Rough figures, taken from calculations and perturbed at random

Crystal; Symmetry; System; Functional; Remark; Result
polar orthorhombic HfO2; Pca21; F–Sr complex (F_O–Sr_Hf); approximate HSE06; "the host may rearrange around F_O–Sr_Hf(+2); the host may rearrange around Sr_Hf(+1)"; binding energy E_b ((F_O–Sr_Hf)•• from F_O• + Sr_Hf•, isolated defects minus complex) -0.01 eV
wurtzite AlN; P63mc; vacant Al site (Va_Al); approximate HSE06; v_Al can rearrange into a lower defect; (0/+) thermodynamic transition level above the valence band edge 1.42 eV
3C-SiC; F-43m; N on C's site next to a vacancy of C; approximate HSE06; -; binding energy E_b ((N_C–Va_C)••• from N_C• + Va_C••, isolated defects minus complex) -0.77 eV